A fitted model's guesses for known or invented materials

With an ML model of a learned potential, we obtain for amorphous Sb34Ge16Se43Te7 a volumetric mass density of 5.18 g/cm^3.

Calculations on amorphous As81Ti19 oxynitride with 38% N with an ML model of a learned potential yield a volumetric mass density of 4.16 g/cm^3.

With an ML model of a learned potential, we obtain for amorphous Si0.7Ti0.3O2 a volumetric mass density of 2.53 g/cm^3.

Calculations on amorphous Ge0.17As0.07Te0.32S0.44 with an ML model of a learned potential yield a volumetric mass density of 3.84 g/cm^3.

Calculations on amorphous As0.24Te0.15S0.61 with an ML model of a learned potential yield a volumetric mass density of 3.30 g/cm^3.

Calculations on amorphous As0.07Sb0.24Se0.69 with an ML model of a learned potential yield a volumetric mass density of 4.91 g/cm^3.

With an ML model of a learned potential, we obtain for amorphous Ge0.32Sb0.24Te0.34Se0.1 a volumetric mass density of 5.53 g/cm^3.

With an ML model of a learned potential, we obtain for amorphous Ga0.1Si0.13Se0.77 a volumetric mass density of 3.83 g/cm^3.

With an ML model of a learned potential, we obtain for amorphous Si46Mn33Y21 oxynitride with 39% N a volumetric mass density of 3.89 g/cm^3.

Calculations on amorphous Sb0.17Te0.5Se0.33 with an ML model of a learned potential yield a volumetric mass density of 5.53 g/cm^3.

Calculations on amorphous Ge0.09As0.23Te0.09S0.59 with an ML model of a learned potential yield a volumetric mass density of 3.10 g/cm^3.

With an ML model of a learned potential, we obtain for amorphous Al0.17Ga0.1Sb0.12Se0.61 a volumetric mass density of 4.52 g/cm^3.

With an ML model of a learned potential, we obtain for amorphous Te0.87S0.13 a volumetric mass density of 5.58 g/cm^3.

With an ML model of a learned potential, we obtain for amorphous Ge11As19S70 a volumetric mass density of 2.58 g/cm^3.

With an ML model of a learned potential, we obtain for amorphous SiMgAlTiOxNy (Si:Mg:Al:Ti = 39:31:21:9, O:N = 95:5) a volumetric mass density of 2.71 g/cm^3.

Calculations on amorphous SiLaTiOxNy (Si:La:Ti = 63:32:5, O:N = 83:17) with an ML model of a learned potential yield a volumetric mass density of 3.95 g/cm^3.

With an ML model of a learned potential, we obtain for amorphous Al0.46Mg0.45Ti0.09O1.32 a volumetric mass density of 3.00 g/cm^3.

With an ML model of a learned potential, we obtain for amorphous S14Ga22Ge56Se8 a volumetric mass density of 4.57 g/cm^3.

With an ML model of a learned potential, we obtain for amorphous As0.38B0.16Se0.46 a volumetric mass density of 4.01 g/cm^3.

Calculations on amorphous Ga0.18As0.2Te0.62 with an ML model of a learned potential yield a volumetric mass density of 5.30 g/cm^3.

Calculations on amorphous Si66Mg34 oxynitride with 28% N with an ML model of a learned potential yield a volumetric mass density of 2.69 g/cm^3.

With an ML model of a learned potential, we obtain for amorphous AlSiOxNy (Al:Si = 64:36, O:N = 86:14) a volumetric mass density of 2.76 g/cm^3.

Calculations on amorphous Ge37Bi25S38 with an ML model of a learned potential yield a volumetric mass density of 4.56 g/cm^3.

With an ML model of a learned potential, we obtain for amorphous Al0.17As0.32Se0.51 a volumetric mass density of 4.13 g/cm^3.

With an ML model of a learned potential, we obtain for amorphous Si0.45Al0.43Y0.12O1.725 a volumetric mass density of 2.83 g/cm^3.

Calculations on amorphous YSiOxNy (Y:Si = 53:47, O:N = 60:40) with an ML model of a learned potential yield a volumetric mass density of 4.25 g/cm^3.

Calculations on amorphous Ge0.24Si0.67Se0.09 with an ML model of a learned potential yield a volumetric mass density of 3.94 g/cm^3.

Calculations on amorphous La43Ga36Y21 oxynitride with 37% N with an ML model of a learned potential yield a volumetric mass density of 5.36 g/cm^3.

Calculations on amorphous As0.03Sb0.06Te0.91 with an ML model of a learned potential yield a volumetric mass density of 5.94 g/cm^3.

With an ML model of a learned potential, we obtain for amorphous Si0.45Al0.34Y0.21O1.725 a volumetric mass density of 3.08 g/cm^3.

Calculations on amorphous Si0.22Te0.39Se0.39 with an ML model of a learned potential yield a volumetric mass density of 4.07 g/cm^3.

Calculations on amorphous As0.43Sb0.18Te0.13Se0.26 with an ML model of a learned potential yield a volumetric mass density of 5.01 g/cm^3.